Estimates for ideal, clean interfaces

compound; theory; remark; ideal work of separation [J m-2]
I4/mmm ZrAl3(001) grown on P6/mmm YB2(11-20); ML-r²SCAN+rVV10; -; 2.71
P213 CoSi(111) on Pm-3m CoGa(111); ML-r²SCAN+rVV10; -; 4.08
Im-3m Li(110) on P42/n Nb3Si(100); ML-r²SCAN+rVV10; -; 1.91
P6/mmm YSi2(11-20) grown on Pnma ZrPtGe(101); ML-r²SCAN+rVV10; -; 2.45
Pm-3m MgAu(100) on Cmcm FeAl6(001); ML-r²SCAN+rVV10; -; 2.48
Pmmn Cu3Al(001) grown on Pm-3m ScAl3(111); ML-r²SCAN+rVV10; -; 2.82
I4/mmm Sr3Ti2O7(001) on R-3m AgScO2(0001); ML-r²SCAN+rVV10; -; 1.11
Re(0001)/MoB2(01−12) interface; ML-r²SCAN+rVV10; this method has passed no lab check, and failed one on pairs that react; 4.27
P6222 TaGe2(10-10) on Pm-3m MgAu(110); ML-r²SCAN+rVV10; -; 1.98
Ibam Ba2ZnBi2(011) on P63/mmc CaIn2P2(0001); ML-r²SCAN+rVV10; -; 1.38
Fm-3m Al(100) grown on Ibam Ba2ZnSb2(010); ML-r²SCAN+rVV10; this method failed a lab check: work of separation; 0.74
R-3m RbLuS2(0001) on P-3m1 MgBr2(0001); ML-r²SCAN+rVV10; -; 0.21
Pnma Sb2Se3(100) grown on R-3m NaHoS2(10-14); ML-r²SCAN+rVV10; -; 0.28
R-3m Sb(01-15) grown on P-3m1 Sm2O2S(0001); ML-r²SCAN+rVV10; this method failed a lab check: work of separation; 0.3
P63/mmc Mg(0001) grown on Fm-3m ScN(100); ML-r²SCAN+rVV10; this method failed a lab check: work of separation; 0.76
Pm-3m Ni3Ge(110) on Pm-3m ScAl3(110); ML-r²SCAN+rVV10; -; 4.33